Values estimated by a neural network:

formula	symmetry	theory	remark	result
melt-quenched amorphous Ti₀.₄₅Ta₀.₂₈La₀.₂₇Ox	-	ML-r²SCAN+rVV10	a learned potential made the glass	material density 5.96 g/cm^3
Mg₄ThTi₅O₁₆	No. 8	ML-DFT-r2SCAN	-	effective mass of holes 4.4 m0
stack with a mixed oxide of titanium (75%) and mercury (25%) between amorphous SiO₂ and amorphous HfO₂	-	ML-DFT-r2SCAN	a learned potential made the glass; this method failed a lab check; the HfO2 is largely crystalline	ΔV_T -0.425 V
AlN(000-1)–Hf₂Pd interface	-	ML-DFT-r2SCAN	-	specific interface energy γ_i 1.73 J m⁻²